Rough figures, taken from calculations and perturbed at random

{"compound": "hexagonal La2O3", "system": "substitutional Ge impurity at the La site paired with an O monovacancy", "method": "approximate HSE06", "(+3/+1) level relative to the valence band maximum [eV]": 2.65}
{"compound": "HfZrO4", "space_group": "Pc, no. 7", "system": "substitutional C impurity at the O site paired with a substitutional Y impurity at the Zr site, ordered alloy", "method": "approximate HSE06", "remark": "C_O–Y_Zr(+5) has rearranged away from the named sites; C_O–Y_Zr(+5) may not be converged; the host may rearrange around C_O–Y_Zr(+3)", "(+5/+3) level relative to the valence band maximum [eV]": 2.39}
{"compound": "diamond cubic Si", "space_group": "Fd-3m", "system": "Au on Si's site next to Ge on Si's site", "method": "approximate HSE06", "remark": "at or just beyond a band edge in HSE06", "(-1/-2) level relative to the valence band maximum [eV]": 1.15}
{"compound": "cubic GaAs", "system": "substitutional Be impurity at the Ga site paired with a Ga monovacancy", "method": "approximate HSE06", "remark": "Be_Ga–v_Ga can rearrange into a lower defect", "(-1/-2) level relative to the valence band maximum [eV]": 1.02}